Approximate values from a learned model for real and hypothetical materials.

According to ML-r²SCAN, Mg7OsC4N4 in P1 (remark: without LO-TO splitting) has a highest phonon wavenumber at q = 0 (without LO–TO splitting) of 1683 cm⁻¹.
According to ML-r²SCAN, Sc3Ru8Ag5 in Cm has a shear modulus G of 58 GPa.
At the ML-r²SCAN level, Sc4NiRh2 in R-3m shows a formation energy of -0.73 eV per atom.
According to ML-r²SCAN, CaMn2P2 in P-3m1 has a static k value of 14.7.
At the ML-GGA-PBEsol level, HfTiSiO6 in P321 shows an incompressibility of 225 GPa.
According to ML-r²SCAN+rVV10, ordered Ba0.5Ca0.5S in Pmn21 has a hole effective mass mh* of 0.93 m_e.
At the ML-r²SCAN+U level, NiPtO2 in I4122 shows a shear modulus G of 42.1 GPa.
According to ML-HSE06+SOC, the interface of In0.9375Al0.0625As0.875Sb0.125 with InAlAs (68.75% In), strained to GaP0.25Sb0.75 (001) (remark: this method failed a lab check) has a valence band step from In0.6875Al0.3125As to In0.9375Al0.0625As0.875Sb0.125 of 0.38 eV.
At the ML-r²SCAN level, Cu4IrPt2Rh in I4/mcm shows a bare plasma frequency ωpl of 4.47 eV.
According to ML-r²SCAN, TiV5Zn7Fe25W4 in Pmma has a bare plasma frequency ωpl of 2.31 eV.
At the ML-r²SCAN with HSE06 band edges level, Sr_i in strontium dialuminate in C2/c (in the growth that favours it most) (remark: further charges may be stable) shows a formation energy ΔEf with the Fermi level at the center of the bandgap of -0.01 eV.
According to ML-r²SCAN, GeMo2N4 in Cc has a predicted E_gap of 0.00 eV.
According to ML-r²SCAN+rVV10, Nb5SbSe3 in Cm has an incompressibility of 114 GPa.
According to ML-r²SCAN+rVV10, CrPbTe3 (2L) (remark: this method failed a lab check) has a work of separation W_sep of 0.416 J m⁻².
At the ML-r²SCAN level, a (11-20) slab of ZnTiOC in P3m1 shows an ionization energy of 4.55 eV.
At the ML-r²SCAN with HSE06 band edges level, O vacancy in NaCaSiO3(OH) in P21 (in the growth that favours it most) (remark: further charges may be stable) shows a formation energy ΔEf with the Fermi level at the center of the bandgap of 2.62 eV.